Rough figures, taken from calculations and perturbed at random

We ran approximate HSE06 on substitutional sulfur on the oxygen sublattice next to zirconium substituting for hafnium in monoclinic HfO2 (remark: S_O–Zr_Hf(+6) has rearranged away from the named sites; S_O–Zr_Hf(+6) may not be converged) and found that its (+6/+4) level measured from the valence band maximum is 0.48 eV.

When a complex of N on the C site and substitutional S on the C sublattice in 4H-SiC is calculated with approximate HSE06, the +3/+2 charge-state transition energy above the VBM is 1.98 eV.